Estimated by a model fitted to DFT

Crystal, Theory, Remark, Work of separation [J/m²]
film of Zr2Se(010) [Pnnm] on Zr(10-10) [P63/mmc], surrogate r2SCAN+rVV10, -, 3.01
Tl(0001) on Ta2C(01−12) (anti-CdI2 structure), surrogate r2SCAN+rVV10, "this method has passed no lab check, and failed one on pairs that react", 2.09
film of TaN(10-11) [P-6m2] on Sm2O2Se(01-11) [P-3m1], surrogate r2SCAN+rVV10, this method failed a lab check: work of separation, 2.61
I-42m Cu2CdSnTe4(001) on I4/m Ba2CaWO6(110), surrogate r2SCAN+rVV10, -, 0.98
film of RbAlF4(001) [P4/mbm] on TaON(100) [P21/c], surrogate r2SCAN+rVV10, -, 0.25
film of ScAlO3(001) [Pnma] on B(11-20) [R-3m], surrogate r2SCAN+rVV10, -, 2.09
film of MgCu2(111) [Fd-3m] on Ca3BN3(110) [P4/mmm], surrogate r2SCAN+rVV10, this method failed a lab check: work of separation, 1.67
I4/mmm In(101) on P63/mmc BaAgP(10-12), surrogate r2SCAN+rVV10, this method failed a lab check: work of separation, 1.03
Fm-3m Pb(111) on Fd-3m LuIr2(110), surrogate r2SCAN+rVV10, -, 2.64
R-3m Bi4Se3(0001) on Fd-3m SrPd2(111), surrogate r2SCAN+rVV10, -, 1.26
Pnma Sr3SiO(010) on Fm-3m KBr(100), surrogate r2SCAN+rVV10, -, 0.36
Si-terminated W5Si3-type Mo5Si3(110) covered by Ca(001), surrogate r2SCAN+rVV10, "this method has passed no lab check, and failed one on pairs that react", 2.18
P6/mmm YCu5(10-10) on Pnma IrSi(101), surrogate r2SCAN+rVV10, -, 3.2
film of Ca4P2O(001) [I4/mmm] on CaS(100) [Fm-3m], surrogate r2SCAN+rVV10, -, 0.54
Pnma SrNbO3(101) on Fd-3m Fe3O4(100), surrogate r2SCAN+rVV10, -, 2.89
film of Ru(0001) [P63/mmc] on Sr3V2O8(0001) [R-3m], surrogate r2SCAN+rVV10, this method failed a lab check: work of separation, 0.92
Pbcn W2C(010) on I4/mmm Ba4Sb2O(101), surrogate r2SCAN+rVV10, this method failed a lab check: work of separation, 1.82
Hf-terminated orthorhombic perovskite-type SrHfO3(101) covered by Hf(0001), surrogate r2SCAN+rVV10, this method failed a lab check: a work of adhesion's change between two substrates, 1.98
film of CuTe(001) [Pmmn] on YPO4(110) [I41/amd], surrogate r2SCAN+rVV10, this method failed a lab check: work of separation, 0.24
film of FePt(101) [P4/mmm] on TaN(10-11) [P-6m2], surrogate r2SCAN+rVV10, -, 4.15
film of Pd4S(001) [P-421c] on Ti3Se4(10-10) [P63/m], surrogate r2SCAN+rVV10, -, 2.36
film of SiC(110) [F-43m] on RuAs2(010) [Pnnm], surrogate r2SCAN+rVV10, -, 2.46
film of RbIO3(11-20) [R3m] on NaRhO2(10-14) [R-3m], surrogate r2SCAN+rVV10, -, 0.99
film of YPd3(110) [Pm-3m] on Ti3AlN(110) [Pm-3m], surrogate r2SCAN+rVV10, -, 5.08
F-43m BeS(110) on R-3m B(11-20), surrogate r2SCAN+rVV10, -, 1.57
rock salt-type SrO(110) covered by Hf(0001), surrogate r2SCAN+rVV10, this method failed a lab check: a work of adhesion's change between two substrates, 2.33
Zr-terminated orthorhombic perovskite-type SrZrO3(010) covered by Mg(0001), surrogate r2SCAN+rVV10, this method failed a lab check: a work of adhesion's change between two substrates, 0.86
film of Ti(0001) [P63/mmc] on LaSn3(100) [Pm-3m], surrogate r2SCAN+rVV10, -, 3.01
film of NaScO2(10-14) [R-3m] on SiC(110) [F-43m], surrogate r2SCAN+rVV10, -, 1.95
R-3m Bi(01-12) on F-43m LiZnP(110), surrogate r2SCAN+rVV10, this method failed a lab check: work of separation, 0.5
film of Fe3O4(111) [Fd-3m] on Pd2B(101) [Pnnm], surrogate r2SCAN+rVV10, -, 2.01
P-62m Pd2Si(10-10) on Pnma Nb2C(201), surrogate r2SCAN+rVV10, -, 3.56